Learned estimates of DFT results (not first-principles results).

formula  symmetry  case  theory  result
YMg2Pd  Cmcm  -  ML-DFT (r2SCAN)  −ε′/ε″ (633 nm) 0.59
K3GaO4  P-1  absolute temperature 300 K  ML-DFT (r2SCAN)  isochoric heat capacity per unit volume 2.09 MJ/(m³ K)
ScMgRh5P2(112) surface  P4/mmm  -  ML-DFT (r2SCAN)  scalar surface stress ½ Tr f (positive if tensile) 1.72 N/m
CaMn2ZnCu3Rh2  P-31c  -  ML-DFT (r2SCAN)  absorptive part of the interband relative permittivity at 0.75 eV 44.2
Ba2Ca3Ag2  C2/m  -  ML-DFT (r2SCAN)  incompressibility K 17 GPa
Sr2GeIrO6  P21/c  -  ML-r2SCAN shifted to the HSE06 gap  long-wavelength index of refraction 2.75
Mg3Sc12Pd16Au  P6/mmm  -  ML-DFT (r2SCAN)  minimum unscreened plasma frequency 3.16 eV
B13H11BrN2Te3S  P21  -  ML-r2SCAN+rVV10  cohesive energy of the solid 4.55 eV per atom
Pr3Pt4Cd8  Fm-3m  -  ML-DFT (r2SCAN)  Re(ε) at 633 nm -4.2
AlBMoO6(001) surface  P4/nmm  -  ML-DFT (r2SCAN)  height of occupied surface states above the valence-band maximum (VBM) 0.181 eV
YScO3  P-1  -  ML-r2SCAN shifted to the HSE06 gap  direct absorption coefficient at 589 nm 0.0 per μm
ScZr2Au  P4mm  -  ML-DFT (r2SCAN)  ρ × λ (best axis) 14.7 ×10⁻¹⁶ Ω m²